Estimates for ideal, clean interfaces

{"compound": "P-3m1 Ni2In3(10-10) on top of P-6m2 WN(0001)", "method": "ML-r2SCAN+rVV10", "work of separation [J/m²]": 3.8}
{"compound": "Fm-3m VN(100) on top of Pm-3m YPd3(110)", "method": "ML-r2SCAN+rVV10", "work of separation [J/m²]": 2.3}
{"compound": "P-3m1 CaMg2Sb2(0001) on top of P-3m1 BaMg2As2(0001)", "method": "ML-r2SCAN+rVV10", "work of separation [J/m²]": 1.6}
{"compound": "Cmcm Zr3AlN(001) on Pm-3m MgAg(100)", "method": "ML-r2SCAN+rVV10", "work of separation [J/m²]": 2.6}
{"compound": "Au(001)/Ti-terminated Mn5Si3-structured Ti5Si3(10−11) stack", "method": "ML-r2SCAN+rVV10", "remark": "this method has passed no lab check, and failed one on pairs that react", "work of separation [J/m²]": 3.7}
{"compound": "Cmcm HfSi2(010) on top of Pa-3 PdAs2(100)", "method": "ML-r2SCAN+rVV10", "work of separation [J/m²]": 2.6}
{"compound": "Fm-3m AcH2(111) on top of P6_222 NbGe2(0001)", "method": "ML-r2SCAN+rVV10", "work of separation [J/m²]": 2.1}
{"compound": "R-3m ScAlCO(10-11) on top of F-43m ZnSe(110)", "method": "ML-r2SCAN+rVV10", "work of separation [J/m²]": 0.9}
{"compound": "Pnma NaMgF3(010) on Fm-3m K2O(111)", "method": "ML-r2SCAN+rVV10", "work of separation [J/m²]": 0.7}
{"compound": "P6_422 TaSi2(0001) on top of Im-3m Fe(110)", "method": "ML-r2SCAN+rVV10", "work of separation [J/m²]": 5}
{"compound": "P3_121 IrGe4(10-11) on top of F-43m BP(110)", "method": "ML-r2SCAN+rVV10", "remark": "this method failed a lab check: work of separation", "work of separation [J/m²]": 1.8}
{"compound": "Fd-3m LaMg2(100) on top of Fm-3m Co2FeAl(100)", "method": "ML-r2SCAN+rVV10", "work of separation [J/m²]": 3.1}
{"compound": "P6_3/mmc Hf(0001) on top of Pm-3m ZrRh3(100)", "method": "ML-r2SCAN+rVV10", "work of separation [J/m²]": 6.1}
{"compound": "R-3c Ti2O3(0001) on top of P4/mmm TaRu(111)", "method": "ML-r2SCAN+rVV10", "work of separation [J/m²]": 2.9}
{"compound": "Fm-3m DyH2(110) on top of F-43m ZnTe(110)", "method": "ML-r2SCAN+rVV10", "remark": "this method failed a lab check: work of separation", "work of separation [J/m²]": 1}
{"compound": "I4/mcm Zr2Ni(110) on top of Pm-3m MgAu(111)", "method": "ML-r2SCAN+rVV10", "work of separation [J/m²]": 2.9}
{"compound": "Im-3m Ta(100) on top of Ibam Ba2ZnAs2(010)", "method": "ML-r2SCAN+rVV10", "remark": "this method failed a lab check: work of separation", "work of separation [J/m²]": 2}
{"compound": "Fd-3m LuIr2(100) on top of P4/mmm TaRu(110)", "method": "ML-r2SCAN+rVV10", "work of separation [J/m²]": 4.9}
{"compound": "Pnma SrRuO3(010) on top of I4/mmm In(001)", "method": "ML-r2SCAN+rVV10", "work of separation [J/m²]": 1.4}
{"compound": "P-3m1 Sc2C(01-11) on I-42d AgGaS2(110)", "method": "ML-r2SCAN+rVV10", "remark": "this method failed a lab check: work of separation", "work of separation [J/m²]": 2.2}
{"compound": "Fd-3m LaRu2(110) on top of P6_3/mmc Mg(0001)", "method": "ML-r2SCAN+rVV10", "work of separation [J/m²]": 2.4}
{"compound": "Fm-3m Rb2O(110) on Pm-3m CsPbF3(100)", "method": "ML-r2SCAN+rVV10", "work of separation [J/m²]": 0.8}
{"compound": "R-3m AgScO2(01-12) on top of F-43m GaSb(110)", "method": "ML-r2SCAN+rVV10", "work of separation [J/m²]": 0.5}
{"compound": "P6_3/mmc Ti2AlC(0001) on top of Fm-3m MgSe(100)", "method": "ML-r2SCAN+rVV10", "remark": "this method failed a lab check: work of separation", "work of separation [J/m²]": 2.1}
{"compound": "P6_3/mmc Nb4AlC3(0001) on top of Fd-3m Si(110)", "method": "ML-r2SCAN+rVV10", "remark": "this method failed a lab check: work of separation", "work of separation [J/m²]": 3.9}
{"compound": "Pnma Pt3Ge2(001) on R-3m SrSn2As2(0001)", "method": "ML-r2SCAN+rVV10", "work of separation [J/m²]": 0.8}
{"compound": "Ag(111)/valentinite-structured Sb2O3(100) stack", "method": "ML-r2SCAN+rVV10", "remark": "this method failed a lab check: a work of adhesion's change between two substrates", "work of separation [J/m²]": 0.3}
{"compound": "P42/mnm MgH2(110) on I4/mcm RbN3(101)", "method": "ML-r2SCAN+rVV10", "work of separation [J/m²]": 0.5}
{"compound": "Imma BaAg2(011) on P63/mmc TaS2(0001)", "method": "ML-r2SCAN+rVV10", "work of separation [J/m²]": 1.5}
{"compound": "R-3c ZnCO3(10-14) on Fm-3m KBr(100)", "method": "ML-r2SCAN+rVV10", "work of separation [J/m²]": 0.4}
{"compound": "P6_3/mmc Co(10-10) on top of Fm-3m LaSb(100)", "method": "ML-r2SCAN+rVV10", "work of separation [J/m²]": 2.3}
{"compound": "Pnma SnSe(100) on top of F-43m BeSe(110)", "method": "ML-r2SCAN+rVV10", "work of separation [J/m²]": 0.3}